Within ML-DFT-r2SCAN, Si$_{4}$W$_{3}$Bi (P6/mmm, No. 191) is found to have an absorptive part of the interband relative permittivity at 3 eV of 16.7. Within ML-DFT-r2SCAN, Na2PtO3 (Fddd) is found to have a mass density of 7.27 g/cc.